Estimated by a model fitted to DFT

When substitutional Y on the Si site with Zr substituting for Si as its nearest neighbour in α-quartz SiO2 is calculated with estimated HSE06 (remark: shallow levels aren't counted), the charge transition level (0/-1) below the conduction band minimum is 5.35 eV.
We ran ML-predicted HSE06 on the 1NN complex of N on the Se sublattice with Zr substituting for Zn in zinc-blende ZnSe (remark: shallow levels aren't counted) and found that its +1/0 level below the conduction band minimum is 0.16 eV.
We ran ML-estimated HSE06 on arsenic substituting for carbon paired with zirconium substituting for silicon in 4H-SiC (remark: shallow levels aren't counted) and found that its depth of the +1/0 level below the CBM is 0.83 eV.
We ran estimated HSE06 on Ge substituting for Zr as a nearest neighbour of an empty Zr lattice site in zircon, ZrSiO4 (remark: shallow levels aren't counted) and found that its transition level below conduction band (-2/-4) is 4.36 eV.